Surrogate-model predictions

ML-r²SCAN+rVV10 predicts that I4/mmm TiAl3(101) grown on C2/m Hf2Te(001) has a work of separation of 1.72 J/m2.
ML-r²SCAN+rVV10 predicts that Im-3m Fe(110) grown on P-3m1 La2O3(01-11) (remark: this method failed a lab check: work of separation) has a work of separation of 1.43 J/m2.